crystal & symmetry & functional & remark & highest phonon wavenumber at q = 0 (without LO–TO splitting) [cm-1] \\
\hline
CuMn2GeO6 & Cmmm & ML-r2SCAN+U & without LO-TO splitting & 710 \\
GeHf₂O₈Ti & I4̄, tetragonal & ML-DFT-r2SCAN & without LO-TO splitting & 785 \\
CaGa₄O₈Sr & Imm2, orthorhombic & ML-DFT-r2SCAN & without LO-TO splitting & 798 \\
CaMnO₆Pb₂ & C2, monoclinic & ML-r2SCAN+U & without LO-TO splitting & 585 \\
NiMo2O7 & C2/c & ML-r2SCAN+U & without LO-TO splitting & 960 \\
Na₂O₁₅Rb₂Tb₂V₄ & C2/c, monoclinic & ML-DFT-r2SCAN & without LO-TO splitting & 958 \\
Ba₂IrO₅ & Pnma, orthorhombic & ML-DFT-r2SCAN & without LO-TO splitting & 759 \\
Ba4V2O9 & P-3c1 & ML-DFT-r2SCAN & without LO-TO splitting & 753 \\
CCrSe & P3m1, trigonal & ML-r2SCAN+rVV10 & without LO-TO splitting & 942 \\
B₂Ba₂CaTe₆ & C2/m, monoclinic & ML-r2SCAN+rVV10 & without LO-TO splitting & 646 \\
güggenite (Cu₂MgO₃) & - & ML-PBEsol+U & without LO-TO splitting & 589 \\
Fe₆Ni₃O₁₅Te & R3, rhombohedral & ML-r2SCAN+U & without LO-TO splitting & 690 \\
CoGeLi₂S₄ & Pc, monoclinic & ML-DFT-r2SCAN & without LO-TO splitting & 406 \\
MoSnZn & F4̄3m, cubic & ML-DFT-r2SCAN & without LO-TO splitting & 228 \\
Se₅Te₁₀Y₆Zr₃ & Cm, monoclinic & ML-r2SCANh & without LO-TO splitting & 236 \\
F₆LaY & Fm3̄m, cubic & ML-DFT-r2SCAN & without LO-TO splitting & 549 \\